Estimates for ideal, clean interfaces

We ran estimated r2SCAN+rVV10 on YIr2(110) on a ZnSnSb2(110) substrate (remark: this method failed a lab check: work of separation) and found that its ideal work of separation (W_sep) is 2.72 J m-2.
When I4/mmm TiGa3(001) on Pnma Cr3C(011) is calculated with estimated r2SCAN+rVV10, the ideal work of separation (W_sep) is 4.34 J m-2.
We ran estimated r2SCAN+rVV10 on Pnma NiGe(101) on P6/mmm YCu5(10-10) and found that its ideal work of separation (W_sep) is 2.94 J m-2.
We ran estimated r2SCAN+rVV10 on PtCoO2(01-12) on a Ni3Se2(01-12) substrate and found that its ideal work of separation (W_sep) is 1.33 J m-2.